Machine-learning estimates, not calculations

ML-estimated r2SCAN+rVV10 run on Pm-3m HoRh(110) on P213 FeSi(110) (remark: this method failed a lab check: work of separation) finished: work of separation (WoS) = 3.28 J/m^2
ML-estimated r2SCAN+rVV10 run on Pm(0001) (P63/mmc) on an YB2(10-11) (P6/mmm) substrate finished: work of separation (WoS) = 2.47 J/m^2
ML-estimated r2SCAN+rVV10 run on Ir2P(111) (Fm-3m) on a Ta2C(10-10) (P-3m1) substrate finished: work of separation (WoS) = 5.51 J/m^2
ML-estimated r2SCAN+rVV10 run on K(110) on Sr-ended SrHfO3(101) (orthorhombic perovskite structure) (remark: this method failed a lab check: a work of adhesion's change between two substrates) finished: interfacial cleavage energy = 0.33 J/m^2
ML-estimated r2SCAN+rVV10 run on PaN(111) (Fm-3m) on a Fe3O4(100) (Fd-3m) substrate finished: work of separation (WoS) = 3.55 J/m^2
ML-estimated r2SCAN+rVV10 run on Fm-3m AcH2(111) on P42/mnm RuO2(101) finished: work of separation (WoS) = 3.51 J/m^2
ML-estimated r2SCAN+rVV10 run on Ti2C(110) (Fd-3m) on a La(110) (Fm-3m) substrate finished: work of separation (WoS) = 3.07 J/m^2
ML-estimated r2SCAN+rVV10 run on CdF2(111) (Fm-3m) on an InGaN2(010) (Pmc21) [wurtzite (10-10)] substrate finished: work of separation (WoS) = 1.24 J/m^2
ML-estimated r2SCAN+rVV10 run on Ag2BaSnS4(001) (I222) on a Zn3Mo2O9(101) (P21/m) substrate finished: work of separation (WoS) = 0.54 J/m^2
ML-estimated r2SCAN+rVV10 run on In(110) (I4/mmm) on a Ta4N5(100) (I4/m) substrate finished: work of separation (WoS) = 1.63 J/m^2
ML-estimated r2SCAN+rVV10 run on SnTe(100) (Fm-3m) on a PtS2(0001) (P-3m1) substrate finished: work of separation (WoS) = 0.41 J/m^2
ML-estimated r2SCAN+rVV10 run on P63/mmc Pm(0001) on Cmcm Ca3VN3(010) (remark: this method failed a lab check: work of separation) finished: work of separation (WoS) = 1.42 J/m^2